Estimated by a model fitted to DFT

cubic calcium fluoride [Fm-3m], Cu_Ca–F_i center by surrogate HSE06 -> complex binding energy for Fermi level at the conduction band minimum (> 0 is attractive) -0.67 eV
zinc-blende Si0.5Ge0.5, Be_Ge–N_Si center, an ordered alloy by ML-estimated HSE06 -> complex binding energy for Be_Ge′′ + N_Si^{•} → (Be_Ge–N_Si)′ (> 0 is attractive) 1.2 eV
cadmium telluride, La_Cd–Si_Cd center by estimated HSE06 -> complex binding energy for La_Cd^{•} + Si_Cd^{••} → (La_Cd–Si_Cd)^{•••} (> 0 is attractive) -0.37 eV
cubic diamond (carbon), Al_C–Au_C center by ML-HSE06 -> complex binding energy for Al_C′ + Au_C′ → (Al_C–Au_C)′′ (> 0 is attractive) 1.5 eV
zinc-blende boron arsenide, As_B–Sn_B center by ML-predicted HSE06 (remark: shallow levels aren't counted) -> transition level ε(3+/2+) measured from the VBM 0.34 eV
4H-silicon carbide, Au_C–Ge_Si center by ML-HSE06 (remark: shallow levels aren't counted) -> transition level ε(-/2-) measured from the VBM 2.52 eV
silicon, Pd_Si–Ni_i center by ML-HSE06 (remark: shallow levels aren't counted) -> transition level ε(+/0) measured from the VBM 0.27 eV
tetragonal zirconium silicate [I41/amd], Ag_Zr–Cu_Si center by ML-estimated HSE06 (remark: shallow levels aren't counted) -> transition level ε(3-/4-) measured from the VBM 2.68 eV
sapphire (alumina), Al_O–Ta_Al center by estimated HSE06 -> complex binding energy for Fermi level at the conduction band minimum (> 0 is attractive) 1.52 eV
baddeleyite-type hafnium oxide, Ba_Hf–Te_O center by estimated HSE06 -> complex binding energy for Fermi level at the conduction band minimum (> 0 is attractive) 0.6 eV
GeO2 [P3121], Co migration by the interstitial mechanism, α-quartz, charge 0 by surrogate HSE06 -> migration barrier 0.46 eV
Si2N2O [Cmc21], Cd migration by the interstitial mechanism, orthorhombic, charge +2 by surrogate HSE06 -> migration barrier 0.79 eV
monoclinic gallium oxide, Mg_Ga–Se_O center by surrogate HSE06 -> complex binding energy for neutral defects (> 0 is attractive) 0.94 eV
Pt [Fm-3m], Ag migration by the vacancy mechanism, fcc, on Pt's site, paired with a vacancy of Pt by surrogate r2SCAN -> migration barrier 1.46 eV
A-lanthanum oxide, Mo_La–La_i center by ML-HSE06 -> complex binding energy for neutral defects (> 0 is attractive) 2.82 eV
aluminum nitride, Nb_Al–O_N center by ML-estimated HSE06 (remark: shallow levels aren't counted) -> transition level ε(2+/+) measured from the VBM 2.89 eV
C-type yttrium oxide, Va_Y–C_i center by estimated HSE06 -> complex binding energy for neutral defects (> 0 is attractive) 7.01 eV
gallium arsenide, C_As–In_Ga center by surrogate HSE06 -> complex binding energy for neutral defects (> 0 is attractive) 0.07 eV
wurtzite BeO [P63mc], La on Be's site next to interstitial Cu by surrogate HSE06 (remark: shallow levels aren't counted) -> transition level ε(2-/3-) measured from the VBM 9.47 eV
gallium nitride, O_N–Cl_i center by ML-HSE06 -> complex binding energy for neutral defects (> 0 is attractive) 1.93 eV
ZrO2 [P21/c], Cr migration by the interstitial mechanism, monoclinic, charge +1 by ML-predicted r2SCAN -> migration barrier 2.7 eV
rutile tin dioxide, Cl_O–Sb_Sn center by surrogate HSE06 -> complex binding energy for Fermi level at the conduction band minimum (> 0 is attractive) -0.61 eV
rutile titanium dioxide, Na_Ti–P_Ti center by surrogate HSE06 -> complex binding energy for Na_Ti′ + P_Ti^{•} → (Na_Ti–P_Ti)^{×} (> 0 is attractive) 0.64 eV
alpha-quartz silica, Sc_Si–Na_i center by ML-HSE06 (remark: shallow levels aren't counted) -> transition level ε(0/2-) measured from the VBM 7.4 eV
rhombohedral lithium tantalate [R3c], In hopping between interstitial positions, singly positive by surrogate r2SCAN -> migration barrier 1.2 eV
aluminum arsenide, Al-vacancy-assisted migration of Al-site Sb, singly negative by surrogate r2SCAN -> migration barrier 2.22 eV
2H-tungsten diselenide, Fe_W–Zn_W center by ML-predicted HSE06 -> complex binding energy for Fe_W^{×} + Zn_W′ → (Fe_W–Zn_W)′ (> 0 is attractive) 0.28 eV
bixbyite In2O3 [Ia-3], Ag on In's site next to S on O's site by ML-predicted HSE06 -> complex binding energy for Ag_In^{×} + S_O^{••} → (Ag_In–S_O)^{••} (> 0 is attractive) 3.19 eV
YOF [R-3m], P migration by the vacancy mechanism, rhombohedral, on Y's site, paired with a vacancy of Y, charge -1 by ML-estimated r2SCAN -> migration barrier 3.2 eV
Y3Al5O12 [Ia-3d], C migration by the interstitial mechanism, garnet, charge +2 by ML-estimated r2SCAN -> migration barrier 1.28 eV
monoclinic IGZO [P2/m], B_In–Y_In center, an ordered alloy by surrogate HSE06 -> complex binding energy for B_In^{×} + Y_In^{×} → (B_In–Y_In)^{×} (> 0 is attractive) 0.26 eV
orthorhombic nickel monosilicide [Pnma], Si-vacancy-assisted migration of Si-site Cl by ML-r2SCAN -> migration barrier 1.54 eV